ML-r²SCAN+rVV10 shifted to the HSE06 gap predicts that Au1 Ca1 Sc1 Te3 (Cmcm) has a RI (long-wavelength limit) of 3.34.

ML-r²SCAN+U shifted to the HSE06 gap predicts that As1 Ga1 O6 Se1 (P42nm) has a RI (long-wavelength limit) of 2.15.

ML-r²SCAN+rVV10 shifted to the HSE06 gap predicts that Ag1 Cd1 In1 Se3 (C2221) has a RI (long-wavelength limit) of 2.67.

ML-r²SCAN shifted to the HSE06 gap gives Ag1 Mo2 Na1 O7 (Ama2) a RI (long-wavelength limit) of 2.05.

ML-r²SCAN shifted to the HSE06 gap predicts that MgPtMoO6 (P2/c) has a RI (long-wavelength limit) of 2.55.

ML-r²SCAN+rVV10 shifted to the HSE06 gap gives Mo1 Ni1 Se3 (Ama2) a RI (long-wavelength limit) of 3.79.

ML-r²SCAN+rVV10 shifted to the HSE06 gap predicts that As6 Li18 O32 Sn7 (Fmm2) has a RI (long-wavelength limit) of 1.91.

ML-r²SCAN+rVV10 shifted to the HSE06 gap predicts that InGeS3 (P-31m) has a RI (long-wavelength limit) of 2.63.